ML estimates for possibly hypothetical materials.

formula, space group, method, remark, result
Ca2Nb3As, R-3m, ML-DFT (r2SCAN), -, volume-normalized absorption cross section of a small nanosphere in water (400–700 nm) 18 μm²/μm³
TiSc₄Ta, P1̄, ML-DFT (r2SCAN), "probably metallic, and in good metals electrons carry most of the heat", minimum lattice thermal conductivity κ_min 0.72 W/mK